Estimates, from a fitted model

# ML-estimated second-order elastic constant C12 [GPa]
FeGdV 51
Nb₁.₉Rh₂.₁ 153
MgSn2 36.3
Li2InBr5 12.2
GeMgTb 38.4
BaNaF3 31.0